Properties predicted by machine learning for known or invented materials:

[ML-r2SCAN+rVV10] KPdVO₄ in C2/m, no. 12: electron effective mass = 3 m0
[ML-r2SCAN+rVV10] CsTiPSe₅ in P1̄, no. 2: electron effective mass = 1.9 m0
[ML-r²SCAN] Zn3HgB4O10 in P-1: electron effective mass = 0.6 m0
[ML-r2SCAN+rVV10] Tl2CeTe3 in C2/m: electron effective mass = 27 m0
[ML-r2SCAN+rVV10] C17H12F4O in P-1: electron effective mass = 7 m0
[ML-r²SCAN] Gd₄N₂SeS₂ in C2/m, no. 12: electron effective mass = 1.0 m0
[ML-r2SCAN+U] Ca₃HfMnO₆ in R3̄c, no. 167: electron effective mass = 1.3 m0
[ML-r2SCAN+rVV10] C₁₁Li₁₄Br₂Pd₂ in C2/c, no. 15: electron effective mass = 0.8 m0
[ML-r²SCAN] C₄H₇N₃O₂S in P2/c, no. 13: electron effective mass = 4 m0
[ML-r²SCAN] Ba2(PO4)Re in P21/c: electron effective mass = 2.5 m0
[ML-r2SCAN+rVV10] Ra₃BaSe₄ in Cmmm, no. 65: electron effective mass = 0.4 m0
[ML-r2SCAN+rVV10] CsKTl₄Sb₂Br₈ in P1̄, no. 2: electron effective mass = 0.5 m0
[ML-r2SCAN+rVV10] CsRbTe₃ in Cmc2₁, no. 36: electron effective mass = 0.4 m0
[ML-r²SCAN] Ca₃HgMo₄O₁₆ in P4̄, no. 81: electron effective mass = 2.1 m0
[ML-r2SCAN+rVV10] Tl₂Sn₃I₈ in P1̄, no. 2: electron effective mass = 0.5 m0
[ML-r2SCAN+U] CuHg2NiF8 in P-1: electron effective mass = 0.5 m0
[ML-r²SCAN] Li2Rb2MgF6 in C2/m: electron effective mass = 0.6 m0
[ML-r2SCAN+rVV10] Sc2Sb2Te3S3 in Cc: electron effective mass = 0.6 m0
[ML-r2SCAN+U] KBaPbF₅ in P3m1, no. 156: electron effective mass = 1.0 m0
[ML-r2SCAN+rVV10] Ca2Y2Bi2As2Se11 in P4: electron effective mass = 0.3 m0
[ML-HSE06 with spin-orbit coupling where it matters, over all directions] Cu₅AlO₄ in R3̄m, no. 166, carriers: electrons: electron effective mass = 0.8 m0
[ML-r2SCAN+rVV10] CdCl2 in I-42d: electron effective mass = 0.4 m0
[ML-r2SCAN+rVV10] CsScSiS4 in P21/m: electron effective mass = 1.4 m0
[ML-r2SCAN+rVV10] CsICl₂ (cesium dichloroiodate) in R3̄m, no. 166: electron effective mass = 1.1 m0